At the ML-r²SCAN with HSE06's shift level, Y$_{0.56}$Hf$_{0.44}$O$_{1.15}$N$_{0.38}$ glass (remark: a learned potential made the glass; this method failed a lab check) shows an estimated Tauc optical gap of 3.72 eV.

At the ML-r²SCAN with HSE06's shift level, amorphous Si65Al35 oxynitride with 51% N (remark: a learned potential made the glass; this method failed a lab check) shows an estimated Tauc optical gap of 5.13 eV.